# Predictions of a model fitted to DFT for known or invented materials (not simulated directly)

Calculations on Am1 Ba1 Cu1 S3 (space group P21/m) with ML-r²SCAN yield a bulk modulus of 51.0 GPa.

Calculations on Mg1 N3 Zr2 (space group Immm) with ML-r²SCAN yield a bulk modulus of 229 GPa.

With ML-PBEsol, we obtain for Au1 Pt2 V1 (space group P4/mmm) a bulk modulus of 235 GPa.

With ML-r²SCAN, we obtain for Ba24 O40 Si7 V1 (space group I-4m2) a bulk modulus of 78 GPa.

With ML-r²SCAN, we obtain for Ag1 Nb1 O4 (space group P-1) a bulk modulus of 105 GPa.

Calculations on Ge2 Ni2 O8 Ti1 (space group Pc) with ML-r2SCAN+U yield a bulk modulus of 174 GPa.

With ML-r²SCAN, we obtain for S1 V3 (space group Pm-3n) a bulk modulus of 222 GPa.

With ML-r²SCAN, we obtain for Al1 Ge1 Pt2 (space group P21/m) a bulk modulus of 164 GPa.